Values estimated by a neural network for real and hypothetical materials (not first-principles results)

formula; functional; remark; density [g/cm³]
non-crystalline silicon magnesium oxynitride (Si0.95Mg0.05O1.209N0.494); ML-r2SCAN+rVV10; a learned potential made the glass; 2.5
a-Fe0.58Ni0.28W0.14; ML-r²SCAN; a learned potential made the glass; 10.2